Surrogate-model predictions

Formula; Space group; Case; Theory; Remark; Result
wurtzite GaN; P63mc; C_i interstitial beside a P atom occupying a N site; ML-estimated HSE06; shallow levels aren't counted; ε(0/-1) above the valence band maximum 3.02 eV
InP; F-43m; Mo migration by the interstitial mechanism, zinc-blende, charge +2; ML-estimated r2SCAN; -; migration barrier 1.22 eV